ML-r²SCAN predicts that Sc₃BiS₆ (Pnma, #62) has an electron band mass of 1.4 m_e.
ML-r²SCAN+rVV10 predicts that ZrK₂I₃Br₁₃ (I4mm, #107) has an electron band mass of 1.3 m_e.
ML-r²SCAN+U predicts that MoFe₂PuO₆ (Cmcm, #63) has an electron band mass of 10 m_e.
ML-r²SCAN+U predicts that WK₂OCl₅ (I4mm, #107) has an electron band mass of 4 m_e.
ML-r²SCAN+rVV10 gives ThBaK₂Se₄ (P2/m, #10) an electron band mass of 0.8 m_e.
ML-r²SCAN gives TaAlO₄ (Pnc2, #30) an electron band mass of 2.1 m_e.
ML-r²SCAN predicts that Gd2NF3 (I4/mmm) has an electron band mass of 1.2 m_e.
ML-r²SCAN predicts that MgH2 (P42/mnm) has an electron band mass of 0.5 m_e.